Properties predicted by machine learning for known or invented materials (not calculations).

[ML-r2SCAN meta-GGA] yttrium bismuth ruthenium oxide (YBi2RuO8) [Cmmm]: enthalpy of formation = -1.60 eV atom⁻¹
[ML-r²SCAN+rVV10] Ca6F3N2P [C2/m]: enthalpy of formation = -2.32 eV atom⁻¹
[ML-r2SCAN meta-GGA] gadolinium indium hafnium phosphide (Gd2InHf3P3) [C2/m]: enthalpy of formation = -1.18 eV atom⁻¹
[ML-r²SCAN+rVV10] Ag6Ba2In3PSb5 [Pca2_1]: enthalpy of formation = -0.38 eV atom⁻¹
[ML-r²SCAN+rVV10] cesium lithium tantalum selenide (CsLi2TaSe4) [Ama2]: enthalpy of formation = -1.26 eV atom⁻¹
[ML-r²SCAN+rVV10] As11Pd2Zn2 [I422]: enthalpy of formation = -0.11 eV atom⁻¹
[ML-r²SCAN+rVV10] In4S10Tb2Te5 [C2/m]: enthalpy of formation = -0.89 eV atom⁻¹
[ML-r2SCAN meta-GGA] SrCaB12 [P4/mmm]: enthalpy of formation = -0.50 eV atom⁻¹